Estimated by a model fitted to DFT

ML-r²SCAN+rVV10 predicts that Fd-3m Bi2Ir2O7(111) on Fm-3m Cs2SnCl6(111) (remark: this method failed a lab check: work of separation) has a work of separation (WoS) of 0.73 J m-2.
ML-r²SCAN+rVV10 predicts that Pm-3m NdHg(110) grown on Pm-3m ruthenium aluminide (111) has a work of separation (WoS) of 3.67 J m-2.
ML-r²SCAN+rVV10 gives Pnma ZrPtGe(100) on P6/mmm MgB2(0001) a work of separation (WoS) of 4.74 J m-2.
ML-r²SCAN+rVV10 gives I-42d magnesium germanium phosphide (100) grown on I-42d copper aluminum disulfide (101) a work of separation (WoS) of 0.69 J m-2.